A fitted model's guesses for possibly hypothetical materials (not first-principles results).

[ML-r2SCAN] Nb6In2OV (space group Fm-3m): absorption of a small sphere in water (700 to 1350 nm) = 3.9 μm²/μm³
[ML-r2SCAN] Mg3Be3Ga3SbAsRu3 (space group P3m1): absorption of a small sphere in water (700 to 1350 nm) = 5.7 μm²/μm³
[ML-r2SCAN] intermetallic Ba4Ca3Zn (space group P4/mmm): absorption of a small sphere in water (700 to 1350 nm) = 8.5 μm²/μm³
[ML-r2SCAN] HfFeCu2 (space group P-4m2): absorption of a small sphere in water (700 to 1350 nm) = 5.1 μm²/μm³
[ML-r2SCAN] Hf2Ti2PC3 (space group Ibca): absorption of a small sphere in water (700 to 1350 nm) = 6.2 μm²/μm³
[ML-r2SCAN] intermetallic Sr2RhIrGa6 (space group R-3m): absorption of a small sphere in water (700 to 1350 nm) = 5.8 μm²/μm³
[ML-r2SCAN] intermetallic Ba4Pt2Mg3 (space group C2/m): absorption of a small sphere in water (700 to 1350 nm) = 7.4 μm²/μm³
[ML-r2SCAN] intermetallic NiPdCo6 (space group I4/mmm): absorption of a small sphere in water (700 to 1350 nm) = 3.5 μm²/μm³
[ML-r2SCAN] Sr3La20MgRe2Ni6N24 (space group P4/mmm): absorption of a small sphere in water (700 to 1350 nm) = 11 μm²/μm³
[ML-r2SCAN+rVV10] Ac3Tb4InSb8 (space group P3221): absorption of a small sphere in water (700 to 1350 nm) = 4.2 μm²/μm³
[ML-r2SCAN] intermetallic CrMnRu4Ga2 (space group P4/mmm): absorption of a small sphere in water (700 to 1350 nm) = 3.2 μm²/μm³
[ML-r2SCAN] titanium scandium sulfide (Ti3ScS4) (space group P-4m2): absorption of a small sphere in water (700 to 1350 nm) = 5.7 μm²/μm³
[ML-r2SCAN] intermetallic FeCoPd (space group P4mm): absorption of a small sphere in water (700 to 1350 nm) = 4.3 μm²/μm³
[ML-r2SCAN] intermetallic BaSr2CaGa (space group P4/mmm): absorption of a small sphere in water (700 to 1350 nm) = 9 μm²/μm³
[ML-r2SCAN] Nd6ZnSe2S3 (space group C2/m): absorption of a small sphere in water (700 to 1350 nm) = 10 μm²/μm³
[ML-r2SCAN] Y5HfSi3WC2 (space group Pmm2): absorption of a small sphere in water (700 to 1350 nm) = 5.5 μm²/μm³